These calculated values have been blurred a little, so none is exact.

Checked the approximate HSE06 + spin-orbit coupling ΔE_c (In0.4375Al0.5625Sb relative to InP0.4375Sb0.5625) for InP0.4375Sb0.5625/In0.4375Al0.5625Sb on InAs0.5625Sb0.4375(001) and got 0.72 eV.
With approximate r2SCAN, the metastable (7+/6+) defect level above the top of the valence band for a defect pair of a C atom occupying an O lattice site and a C atom occupying an O lattice site in bixbyite indium sesquioxide (Ia-3) (remark: C_O–C_O(+6) may not be converged; a level of C_O–C_O may be missing) is -0.6 eV.
In the approximate HSE06 description of F on O's site next to a vacancy of Sc in cubic Sc2O3 (Ia-3) (remark: the host may rearrange around F_O–v_Sc(+1)), the binding energy E_b for F_O (q = +1) + v_Sc (q = 0) → (F_O-v_Sc) (q = +1) (positive means attraction) is 0.78 eV.
Based on approximate r2SCAN, the three-dimensional migration energy for Ar migration by the interstitial mechanism in In2O3 (Ia-3, bixbyite, charge 0) is estimated at about 2.29 eV.
